Estimates, from a fitted model

compound | ML-estimated static dielectric constant
RhScBa3O6: 15
CoCs1.85K0.15O2: 10
CoTi0.48Hf0.52O3: 21
Ca2Cd3Se5O15: 9
LiY0.1B0.9C: 19
HoLi3B2O6 (P21/c, monoclinic): 9
NiMnO2: 15
MgHoO3: 16
BeSiSb2: 12
Ni2B2O5: 7.4
TaTiGdSe6: 34
Al14WO24: 14
ErRb6SbAs2: 11
KNbGe3O9: 11
AlBr3O9: 7.0
BaEu6Ge3Bi6H2O26: 21